Throughout this document, values are a machine-learned model's estimates of what the named functional would produce, not calculations or measurements. Some random noise has been added.

At the ML-predicted r2SCAN+rVV10 level, the work of adhesion (energy per area to part the interface into relaxed surfaces, leaving the impurity where the energy is lower) for a layer of Au(001) on a substrate of rock salt-type TiN(001) with F impurities at 6.2e14 cm⁻² sandwiched between them (remark: this method has passed no lab check, and failed one on pairs that react) is about 0.28 J/m2.
According to ML-predicted r2SCAN+rVV10, the relaxed adhesion energy (work per area to split the interface, minimized over which surface keeps the impurity) for Ca(001) on WC-ended ζ-Fe2N-type W2C(110) with N impurities at 1.2e15 cm⁻² trapped beneath the film (remark: this method has passed no lab check, and failed one on pairs that react) equals 2.5 J/m2.
For a single Sn atom replacing Si at the junction of NiGe (MnP type) and SiGe(001) (remark: an idealized interface), the energy of segregation (dopant at the optimal interface site minus dopant in the semiconductor) expected from ML-predicted r2SCAN is about -0.29 eV.
Result for Bi(0001) on Sc2O3(110) (bixbyite structure) with 5.9 atoms of F per square nanometre where the two meet (remark: not checked against measurements), ML-predicted r2SCAN level, relaxed interfacial work of separation: 1.1 J/m2.
Entry for a film of Cu(111) on LaScO3(100) (orthorhombic perovskite structure) with C impurities at 5.1e14 cm⁻² at the interface (remark: not checked against measurements): ML-predicted r2SCAN separation energy per unit area (after relaxation, impurity kept on the side that minimizes the energy) = 0.9 J/m2.
In the ML-predicted HSE06 description of SiGe (F-43m) containing Be on the Ge sublattice and the Nb_i defect as nearest neighbours, the pair dissociation energy (energy needed to split the neutral pair into isolated neutral defects) is about 2.0 eV.
As for the C_i defect at the junction of Gd5Si3 (relaxed from COD 1533596) and Ge(111) (remark: an idealized interface), the interfacial segregation energy (energy at the preferred interface site, taking the semiconductor interior as zero) with ML-predicted r2SCAN comes out at -3.53 eV.
For CuZn(110) deposited over a sheet density of 1.0e15 Mg atoms per cm² on rock salt-type TaN(001) (remark: this method has passed no lab check, and failed one on pairs that react), we find the ML-predicted r2SCAN+rVV10 interfacial work of separation (both surfaces relaxed, impurity retained by the one that binds it more strongly) to be 2.30 J/m2.
If you need the segregation energy per dopant atom for one Na atom in an interstitial position where Pd3Sn meets SiGe(001) (remark: an idealized interface), ML-predicted r2SCAN gives -0.91 eV.
For W(110)/B-ended aluminium diboride-type HfB2(0001) with an amount of N equivalent to 1/4 ML between film and substrate (remark: not checked against measurements), the relaxed work of separation (impurity left on the energetically preferred surface) at the ML-predicted r2SCAN level of theory is 3.5 J/m2.
System: AuCu on Si(001) with the W_i defect at the interface (remark: an idealized interface); functional: ML-predicted r2SCAN; segregation energy (negative when the best interface site is more stable than a site inside the semiconductor): -1.74 eV.
In the case of the Hf_i defect next to Pd occupying one Ge site in SiGe, the defect-pair binding energy (all species neutral, positive for attraction) from ML-predicted HSE06 is 1.8 eV.
Checked the ML-predicted HSE06 binding energy (cost of moving the two defects far apart, all species neutral) for the Al-on-Ga substitution next to an empty As lattice site in InGaAs2 (P-4m2) and got about -0.2 eV.
We report the ML-predicted HSE06 pairwise binding energy for the nearest-neighbour configuration of a single O interstitial and the Na-on-B substitution in cubic BN (remark: all defects neutral) as 2.3 eV.
The ML-predicted HSE06 prediction for the neutral-pair binding energy of the nearest-neighbour pair of an adsorbed H atom and the Br-on-S substitution in monolayer MoS2 is 0.8 eV.
Within ML-predicted HSE06, the pairwise binding energy for a pair of adjacent defects in germanium comprising the Ni-on-Ge substitution and the H_Ge substitutional defect (remark: all defects neutral) comes to about 0.9 eV.
